Machine-learning estimates, not calculations

Task: estimate the ML-predicted r²SCAN+rVV10 result for a ThN(100) (Fm$\bar{3}$m)/Co(10$\bar{1}$0) (P6$_3$/mmc) stack.
Answer: work per unit area to separate the interface into two free surfaces 3 J/m2

Task: estimate the ML-predicted r²SCAN+rVV10 result for a CdTe(110) (F$\bar{4}$3m)/GaSe(0001) (P$\bar{6}$m2) stack.
Answer: work per unit area to separate the interface into two free surfaces 0.2 J/m2